Machine-learning estimates, not calculations

crystal & theory & remark & ideal work of separation [J/m²] \\
\hline
hexagonal Ti$_2$AlC(0001) on hexagonal PrBr$_3$(11-20) & estimated r2SCAN+rVV10 & this method failed a lab check: work of separation & 1.3 \\
cubic Ag(110) on orthorhombic NaAlF$_4$(010) & estimated r2SCAN+rVV10 & this method failed a lab check: work of separation & 0.3 \\
P6/mmm YSi2(10-10) on P63mc ZnS(10-10) [4H polytype] & estimated r2SCAN+rVV10 & this method failed a lab check: work of separation & 0.7 \\
cubic Ir(110) on trigonal Si$_3$N$_4$(10-10) & estimated r2SCAN+rVV10 & this method failed a lab check: work of separation & 2.9 \\
Im-3m K(111) on Fm-3m Au(111) & estimated r2SCAN+rVV10 & - & 1.4 \\
cubic LuIr$_2$(100) on tetragonal IrO$_2$(100) & estimated r2SCAN+rVV10 & - & 4.5 \\
Pm-3n V3Sn(100) on I4/mmm In(110) & estimated r2SCAN+rVV10 & - & 2.1 \\
tetragonal TaRu(110) on tetragonal ZnGeP$_2$(101) & estimated r2SCAN+rVV10 & this method failed a lab check: work of separation & 2.9 \\
rhombohedral BiFeO$_3$(11-20) on orthorhombic P(010) & estimated r2SCAN+rVV10 & - & 0.4 \\
cubic Al(110) on rhombohedral PdCoO$_2$(01-12) & estimated r2SCAN+rVV10 & - & 2.6 \\
cubic Ni(111) on cubic Ca$_3$SnO(100) & estimated r2SCAN+rVV10 & this method failed a lab check: work of separation & 1.3 \\
cubic TmAu(110) on rhombohedral Mo$_3$Te$_4$(01-12) & estimated r2SCAN+rVV10 & - & 1.7 \\
hexagonal Re(10-10) on trigonal BaMg$_2$P$_2$(10-11) & estimated r2SCAN+rVV10 & this method failed a lab check: work of separation & 2 \\
W(110) (Im-3m) on orthorhombic HfGeTe$_4$(010) & estimated r2SCAN+rVV10 & this method failed a lab check: work of separation & 1.9 \\
monoclinic TaTe$_2$(20-1) on tetragonal HfO$_2$(101) & estimated r2SCAN+rVV10 & this method failed a lab check: work of separation & 0.5 \\
hexagonal Zr$_5$Ge$_3$(10-10) on orthorhombic CaAg(001) & estimated r2SCAN+rVV10 & - & 1.9 \\
P6/mmm TiB2(10-12) on Immm RbO(011) & estimated r2SCAN+rVV10 & this method failed a lab check: work of separation & 0.6 \\
P63/mmc Cd(0001) on 4H SiC(10-10) & estimated r2SCAN+rVV10 & this method failed a lab check: work of separation & 1.8 \\
cubic Li(111) on tetragonal BaZrN$_2$(001) & estimated r2SCAN+rVV10 & this method failed a lab check: work of separation & 0.9 \\
Os(0001) on V-ended SrVO3(001) (cubic perovskite structure) & estimated r2SCAN+rVV10 & this method has passed no lab check, and failed one on pairs that react & 1.8 \\
tetragonal BaZrN$_2$(001) on SiC(100) (F-43m) & estimated r2SCAN+rVV10 & - & 3.8 \\
cubic CoGa(111) on cubic Ir$_2$P(111) & estimated r2SCAN+rVV10 & - & 5.1 \\
tetragonal Pa(110) on cubic ZnTe(111)B & estimated r2SCAN+rVV10 & this method failed a lab check: work of separation & 1.9 \\
P4/mmm BaNb7O9(001) on P-6m2 WC(11-20) & estimated r2SCAN+rVV10 & - & 1.8 \\
tetragonal YVO$_4$(100) on cubic InSb(110) & estimated r2SCAN+rVV10 & - & 0.6 \\
cubic NbIr$_3$(111) on monoclinic Pt$_3$Si(11-1) & estimated r2SCAN+rVV10 & - & 4.9 \\
hexagonal Be(10-11) on trigonal Ge$_2$As$_2$Te$_5$(0001) & estimated r2SCAN+rVV10 & this method failed a lab check: work of separation & 1.1 \\
cubic Cu(100) on orthorhombic PtGe$_2$(010) & estimated r2SCAN+rVV10 & - & 2.7 \\
cubic Y$_2$Ti$_2$O$_7$(110) on cubic LiZnP(110) & estimated r2SCAN+rVV10 & - & 0.7 \\
Pm-3m SrTl(110) on I-42d CuGaSe2(103) & estimated r2SCAN+rVV10 & this method failed a lab check: work of separation & 1.4 \\
cubic HoHg(110) on tetragonal Nb$_5$Ge$_3$(110) & estimated r2SCAN+rVV10 & - & 2.9 \\
tetragonal V$_8$N(100) on cubic Ge(100) & estimated r2SCAN+rVV10 & this method failed a lab check: work of separation & 3.7 \\